Neural-network predictions for materials that may not exist (not first-principles results)

YLuCa$_4$C$_4$ [P4/mmm, no. 123]; ML-r2SCAN; predicted band gap: 0.00 eV
FrLiAl4Sb2Te4 [P1]; ML-r2SCAN+D4; predicted band gap: 1.74 eV
TiN$_2$O$_7$ [P$\bar{1}$, no. 2]; ML-r2SCAN+U; predicted band gap: 3.03 eV
SrPd$_4$Zn$_6$ [Cm, no. 8]; ML-r2SCAN; predicted band gap: 0.00 eV